Estimated by a model fitted to DFT

α-aluminium oxide, Cu–Cl complex (Cu_i–Cl_O) by ML-predicted HSE06 => binding energy (positive if they attract) (Cl_O(+1) + Cu_i(+3) → Cl_O–Cu_i(+4)) -0.77 eV
rhombohedral yttrium oxyfluoride, P diffusing interstitially, charge state +3 by ML-estimated r2SCAN => migration barrier 1.52 eV
alpha-quartz SiO2 [P3221], interstitial Cr next to interstitial H by ML-estimated HSE06 => binding energy (positive if they attract) (Cr_i(0) + H_i(+1) → Cr_i–H_i(+1)) 1.75 eV
bixbyite indium sesquioxide [#206], Ti–As complex (Ti_In–As_O) by surrogate HSE06 (remark: shallow levels aren't counted) => transition level above valence band (+6/+4) 0.95 eV
rhombohedral LaAlO3 [R-3c], Re on Al's site next to Si on La's site by estimated HSE06 (remark: shallow levels aren't counted) => transition level below conduction band (+5/+4) 3.36 eV
anatase titania, Fe–F complex (Fe_Ti–F_O) by ML-predicted HSE06 => binding energy (positive if they attract) (F_O(+1) + Fe_Ti(+1) → F_O–Fe_Ti(+2)) -0.06 eV
h-BN [P63/mmc], interstitial Cr next to interstitial O by ML-predicted HSE06 => binding energy (positive if they attract) (Cr_i(+2) + O_i(0) → Cr_i–O_i(+2)) 1.25 eV
zinc-blende gallium antimonide [#216], Zn–Mg complex (Zn_Ga–Mg_Ga) by surrogate HSE06 (remark: shallow levels aren't counted) => transition level above valence band (-1/-2) 0.18 eV
SiC [P63mc], As migration by the vacancy mechanism, 4H, on Si's site, paired with a vacancy of Si, charge +3 by surrogate r2SCAN => migration barrier 6.19 eV
zircon-type hafnium orthosilicate, Be–Be complex (Be_Si–Be_Si) by ML-predicted HSE06 => binding energy (positive if they attract) (Be_Si(0) + Be_Si(+1) → Be_Si–Be_Si(+1)) 1.64 eV
monoclinic IGZO [#10], Nb–Ga complex (Nb_Zn–Ga_Zn), chemically ordered alloy by ML-estimated HSE06 (remark: shallow levels aren't counted) => transition level above valence band (+4/+3) 1.86 eV
monoclinic hafnium dioxide [#14], Fe–vacancy complex (Fe_i–V_Hf) by surrogate HSE06 (remark: shallow levels aren't counted) => transition level above valence band (0/-1) 2.09 eV
wurtzite zinc(II) oxide [#186], Zr–Li complex (Zr_Zn–Li_Zn) by ML-predicted HSE06 => binding energy (positive if they attract) (Li_Zn(-1) + Zr_Zn(+2) → Li_Zn–Zr_Zn(+1)) 1.11 eV
bixbyite scandium(III) oxide, vanadium diffusing interstitially, charge state +3 by ML-estimated r2SCAN => migration barrier 2.09 eV
zinc-blende gallium(III) arsenide, F–As complex (F_As–As_Ga) by estimated HSE06 => binding energy (positive if they attract) (As_Ga(0) + F_As(0) → As_Ga–F_As(0)) 2.06 eV
wurtzite aluminum nitride, Be–As complex (Be_i–As_N) by surrogate HSE06 => binding energy (positive if they attract) (As_N(+2) + Be_i(+2) → As_N–Be_i(+4)) -1.25 eV
B1 magnesia, Cu–Ba complex (Cu_i–Ba_Mg) by ML-predicted HSE06 (remark: shallow levels aren't counted) => transition level above valence band (+2/+1) 2.38 eV
hexagonal lanthanum(III) oxide [#164], Mn–vacancy complex (Mn_i–V_O) by estimated HSE06 (remark: shallow levels aren't counted) => transition level below conduction band (+5/+4) 3.44 eV
diamond-cubic Ge [Fd-3m], Te on Ge's site next to interstitial C by ML-estimated HSE06 => binding energy (positive if they attract) (Te_Ge(+2) + C_i(-1) + e⁻ → Te_Ge–C_i(0)) 1.21 eV
cuprite (dicopper oxide), Li–vacancy complex (Li_i–V_O) by ML-predicted HSE06 => binding energy (positive if they attract) (v_O(0) + Li_i(+1) → v_O–Li_i(+1)) 0.24 eV
monoclinic HZO [#7], Zn–P complex (Zn_Zr–P_Zr), chemically ordered alloy by estimated HSE06 (remark: shallow levels aren't counted) => transition level above valence band (+2/+1) 0.53 eV
cubic carbon [#227], O–Mg complex (O_i–Mg_C) by ML-estimated HSE06 => binding energy (positive if they attract) (Fermi level at the conduction band's bottom) -0.49 eV
diamond cubic silicon, N–Ga complex (N_i–Ga_Si) by ML-estimated HSE06 => binding energy (positive if they attract) (Ga_Si(-1) + N_i(+1) → Ga_Si–N_i(0)) 0.93 eV
zinc-blende BAs, Be on B's site next to Cu on B's site by ML-HSE06 => binding energy (positive if they attract) (Fermi level at mid-gap) -0.25 eV